Estimated by a model fitted to DFT

Compound	Theory	Remark	Ideal work of separation [J m⁻²]
Fm-3m Al(110) on Fm-3m Co(111)	ML-estimated r2SCAN+rVV10	-	3.42
TiGa$_{3}$(101) (I4/mmm)/YB$_{12}$(111) (Fm$\bar{3}$m) interface	ML-estimated r2SCAN+rVV10	-	4.01
Rb$_{2}$Se(111) (Fm$\bar{3}$m)/ZnPdF$_{6}$(0001) (R$\bar{3}$) interface	ML-estimated r2SCAN+rVV10	-	1.07
TaB$_{2}$(10$\bar{1}$1) (P6/mmm)/Ag$_{2}$SeO$_{4}$(011) (Fddd) interface	ML-estimated r2SCAN+rVV10	this method failed a lab check: work of separation	1.36
AlTi$_{4}$N$_{3}$(0001) (P6$_{3}$/mmc)/TiPtSn(110) (F$\bar{4}$3m) interface	ML-estimated r2SCAN+rVV10	this method failed a lab check: work of separation	4.06
I4/mmm KrF2(112) on I4/mmm PbF4(001)	ML-estimated r2SCAN+rVV10	-	0.24
I-42d ZnSnSb2(110) on C2/m Ga4GeO8(001)	ML-estimated r2SCAN+rVV10	-	0.91
Cmmm Ta5B6(010) on Pmmn Ag3Sn(100)	ML-estimated r2SCAN+rVV10	-	2.72
Pbam Ru5Si3(010) on Im-3m Mo(110)	ML-estimated r2SCAN+rVV10	-	4.94
Hf$_{2}$Ge(101) (I4/mcm)/RuAs$_{2}$(010) (Pnnm) interface	ML-estimated r2SCAN+rVV10	this method failed a lab check: work of separation	2.73
Ir(110) (Fm$\bar{3}$m)/Ba$_{2}$TiO$_{4}$(10$\bar{1}$) (P2$_{1}$/c) interface	ML-estimated r2SCAN+rVV10	this method failed a lab check: work of separation	1.62
CdAs$_{2}$(100) (I4$_{1}$22)/BaAl$_{2}$O$_{4}$(0001) (P6$_{3}$22) interface	ML-estimated r2SCAN+rVV10	-	0.76